Surrogate-model predictions

ML-predicted r²SCAN+rVV10 run on Fd-3m Pd13Te3(100)/Fm-3m BaO(100) (remark: this method failed a lab check: work of separation) finished: interfacial work of separation = 1.09 J m⁻²
ML-predicted r²SCAN+rVV10 run on 6H SiC(0001)B/R-3m NiCl2(0001) finished: interfacial work of separation = 0.47 J m⁻²
ML-predicted r²SCAN+rVV10 run on Cmcm NiB(111)/P63/mcm Hf5Ge3(0001) finished: interfacial work of separation = 3.17 J m⁻²
ML-predicted r²SCAN+rVV10 run on Pnma TiSi(001)/Fm-3m Rh(111) finished: interfacial work of separation = 4.37 J m⁻²
ML-predicted r²SCAN+rVV10 run on Fd-3m MgSc2S4(110) on Fd-3m La2Zr2O7(110) finished: interfacial work of separation = 0.88 J m⁻²
ML-predicted r²SCAN+rVV10 run on Pm-3m SrHg(110)/P6322 Ni3N(0001) finished: interfacial work of separation = 2.63 J m⁻²
ML-predicted r²SCAN+rVV10 run on Cmcm TaB(010)/I4/mcm W5Si3(100) finished: interfacial work of separation = 3.61 J m⁻²
ML-predicted r²SCAN+rVV10 run on Fd-3m ZnAl2O4(110)/Pnma NdScO3(100) finished: interfacial work of separation = 3 J m⁻²
ML-predicted r²SCAN+rVV10 run on Pm-3m TmMg(100)/P63mc GaN(10-10) (remark: this method failed a lab check: work of separation) finished: interfacial work of separation = 2.99 J m⁻²
ML-predicted r²SCAN+rVV10 run on Fm-3m TiC(100)/P-43m Cu3NbS4(110) (remark: this method failed a lab check: work of separation) finished: interfacial work of separation = 0.9 J m⁻²
ML-predicted r²SCAN+rVV10 run on Pbcn Mo2C(010)/P-31c Ti3O(10-10) finished: interfacial work of separation = 5.94 J m⁻²
ML-predicted r²SCAN+rVV10 run on P63mc Ru7B3(10-10) on Fm-3m CaO(100) (remark: this method failed a lab check: work of separation) finished: interfacial work of separation = 1.45 J m⁻²
ML-predicted r²SCAN+rVV10 run on Pt3Sn(111) on NiSi2(110) (fluorite structure) (remark: this method has passed no lab check, and failed one on pairs that react) finished: interfacial work of separation = 2.9 J m⁻²
ML-predicted r²SCAN+rVV10 run on Fm-3m Au(111)/Cmmm BiTi8O7(010) finished: interfacial work of separation = 2.21 J m⁻²
ML-predicted r²SCAN+rVV10 run on I4/mmm Gd2BiO2(101) on C2/m CoGe(001) finished: interfacial work of separation = 2.03 J m⁻²
ML-predicted r²SCAN+rVV10 run on P-62m Pd2Si(0001) on P63/mmc K3P(0001) (remark: this method failed a lab check: work of separation) finished: interfacial work of separation = 0.78 J m⁻²
ML-predicted r²SCAN+rVV10 run on R-3m KTbS2(0001) on R-3m RbHoS2(11-20) finished: interfacial work of separation = 0.38 J m⁻²
ML-predicted r²SCAN+rVV10 run on P63/mmc VP(10-10)/P63/mmc Ti3SiC2(10-12) finished: interfacial work of separation = 2.97 J m⁻²
ML-predicted r²SCAN+rVV10 run on I4/mcm Ta2B(001)/Pm-3m CoGa(110) finished: interfacial work of separation = 4.21 J m⁻²
ML-predicted r²SCAN+rVV10 run on Pnma IrSi(010)/Fm-3m Co2FeAl(110) finished: interfacial work of separation = 3.94 J m⁻²
ML-predicted r²SCAN+rVV10 run on P63/mmc Ru(0001) on I4/mcm Ta2Si(112) finished: interfacial work of separation = 5.16 J m⁻²
ML-predicted r²SCAN+rVV10 run on Fm-3m AgBr(111) on P63/mmc GaS(0001) finished: interfacial work of separation = 0.26 J m⁻²
ML-predicted r²SCAN+rVV10 run on Pbcn FeAl3Si2(100)/P4/mmm NbRu(110) finished: interfacial work of separation = 3.9 J m⁻²
ML-predicted r²SCAN+rVV10 run on Cmmm Nb5B6(010)/F-43m CdS(110) (remark: this method failed a lab check: work of separation) finished: interfacial work of separation = 2.15 J m⁻²
ML-predicted r²SCAN+rVV10 run on Pbcn Mo2C(010) on Pm-3m FeRh(110) finished: interfacial work of separation = 4.02 J m⁻²
ML-predicted r²SCAN+rVV10 run on Pnnm CrB4(100)/Pm-3m NbIr3(110) finished: interfacial work of separation = 5.03 J m⁻²
ML-predicted r²SCAN+rVV10 run on P42/mnm CoGa3(111) on R-3m RbLaSe2(0001) (remark: this method failed a lab check: work of separation) finished: interfacial work of separation = 0.47 J m⁻²
ML-predicted r²SCAN+rVV10 run on Cmcm NbB(010)/Pbam Ru5Si3(110) finished: interfacial work of separation = 4.98 J m⁻²
ML-predicted r²SCAN+rVV10 run on Fm-3m TiC(100)/Fd-3m SrPd2(100) finished: interfacial work of separation = 2.08 J m⁻²
ML-predicted r²SCAN+rVV10 run on P63/mmc CuAlO2(10-10) on Pm-3m KMgF3(100) finished: interfacial work of separation = 0.49 J m⁻²
ML-predicted r²SCAN+rVV10 run on P63/mmc Ho(10-10)/C2/c Pd5B2(100) finished: interfacial work of separation = 3.86 J m⁻²
ML-predicted r²SCAN+rVV10 run on R-3m Sb(0001)/Im-3m Li(110) finished: interfacial work of separation = 1.06 J m⁻²